{"compound": "amorphous Y53Si32Ta15 oxide", "method": "ML-HSE06 hybrid DFT", "remark": "a learned potential made the glass", "predicted bandgap with tail states [eV]": 5.29}
{"compound": "amorphous Se79Si21", "method": "ML-HSE06 hybrid DFT", "remark": "a learned potential made the glass", "predicted gap without tail states [eV]": 2.61}